Rough figures, taken from calculations and perturbed at random

beta-Si3N4 (P63/m, no. 176), B_Si-C_Si complex
functional: approximate DFT-HSE06
(3−/2−) CTL above the VBM: 5.31 eV

rutile GeO2 (P42/mnm), Ga on Ge's site next to Si on Ge's site
functional: approximate DFT-HSE06
binding energy E_b (energy cost of separating the pair) for Ga_Ge^{×} + Si_Ge^{×} + h⁺ -> (Ga_Ge-Si_Ge)^{•}: 0.26 eV

rhombohedral LaAlO3 (R-3c, no. 167), N_O-v_La complex
functional: approximate DFT-HSE06
binding energy E_b (energy cost of separating the pair) for N_O^{•••} + v_La^{×} -> (N_O-v_La)^{•••}: 4.1 eV

4H-SiC (P63mc, no. 186), N_C-Sc_Si complex
functional: approximate DFT-HSE06
remark: at or just beyond a band edge in HSE06
(0/1+) CTL above the VBM: -0.52 eV

cubic Y2O3 (Ia-3, no. 206), Si_Y-v_O complex
functional: approximate DFT-HSE06
binding energy E_b (energy cost of separating the pair) for neutral pair from neutral constituents: 0.75 eV

fcc Au (Fm-3m, no. 225), interstitial boron diffusion
functional: approximate DFT-r2SCAN
3D migration barrier: 0.74 eV

diamond (C), B_C-C_i complex
functional: approximate DFT-HSE06
(2−/1−) CTL above the VBM: 4.83 eV

monoclinic ZrO2, Ga_Zr-Si_Zr complex
functional: approximate DFT-HSE06
binding energy E_b (energy cost of separating the pair) for neutral pair from neutral constituents: 1.3 eV

θ-Al2O3 (C2/m, no. 12), interstitial vanadium diffusion, q = +3, unpaired electrons: 2
functional: approximate DFT-r2SCAN
migration energy along [0 1 0]: 0.3 eV

zincblende GaAs (F-43m, no. 216), Si_Ga-Sn_Ga complex
functional: approximate DFT-HSE06
binding energy E_b (energy cost of separating the pair) for Si_Ga^{•} + Sn_Ga^{•} -> (Si_Ga-Sn_Ga)^{••}: -0.39 eV

rutile TiO2 (P42/mnm, no. 136), interstitial bromine diffusion, q = +1
functional: approximate DFT-HSE06
3D migration barrier: 1.33 eV

diamond cubic Si (Fd-3m, no. 227), In_Si-Fe_i complex
functional: approximate DFT-HSE06
binding energy E_b (energy cost of separating the pair) for E_F at the CBM: -0.12 eV

zincblende SiGe (F-43m, no. 216), v_Si-H_i complex, an ordered alloy
functional: approximate DFT-HSE06
binding energy E_b (energy cost of separating the pair) for v_Si^{×} + H_i^{•} -> (v_Si-H_i)^{•}: 1.66 eV

C-type Sc2O3, Zr_Sc-v_O complex
functional: approximate DFT-HSE06
remark: at or just beyond a band edge in HSE06
(3−/2−) CTL above the VBM: 5.64 eV

baddeleyite-type HfO2, Si_Hf-Ti_Hf complex
functional: approximate DFT-HSE06
remark: the host may rearrange around Si_Hf–Ti_Hf(+2)
binding energy E_b (energy cost of separating the pair) for Si_Hf^{•} + Ti_Hf^{•} -> (Si_Hf-Ti_Hf)^{••}: 0.31 eV

rocksalt TiN (Fm-3m, no. 225), vacancy-mediated platinum diffusion on the titanium sublattice
functional: approximate DFT-r2SCAN
3D migration barrier: 3.77 eV